# Values estimated by a neural network for known or invented materials

formula & space group & theory & remark & result \\
\hline
amorphous Se$_{73}$Ge$_{19}$As$_{8}$ & - & ML-HSE06 & a learned potential made the glass & predicted band gap excluding tail states 2.4 eV \\
Ti$_{4}$OF$_{11}$ & P1, triclinic & ML-r²SCAN+U & - & electron effective mass 6 m0 \\